Calculated results with some random noise added

monoclinic hafnium oxide (space group P21/c), (Ba_Hf–W_Hf) defect complex by approximate hybrid DFT (HSE06) => transition level ε(2−/−) measured from the VBM 3.93 eV